Sc9Re12Ru8N6 (P312, No. 149)
functional: ML-DFT-r2SCAN
heat of formation: -0.75 eV per atom

LaGe3 (R-3m)
functional: ML-DFT-r2SCAN
heat of formation: -0.45 eV per atom

IrPd4Al8 (I4/mmm, No. 139)
functional: ML-DFT-r2SCAN
heat of formation: -0.76 eV per atom

YAlAg (P-62m, No. 189)
functional: ML-DFT-r2SCAN
heat of formation: -0.45 eV per atom

PdAuO2 (C2/m)
functional: ML-DFT-r2SCAN
heat of formation: -0.33 eV per atom

SrLa2Bi2O2 (I4/mmm, No. 139)
functional: ML-DFT-r2SCAN
heat of formation: -2.34 eV per atom

Mg6Co3CuS8 (C2/c, No. 15)
functional: ML-DFT-HSE06
heat of formation: -1.14 eV per atom

Ta6SiC3 (P21/m)
functional: ML-DFT-PBEsol
heat of formation: -0.59 eV per atom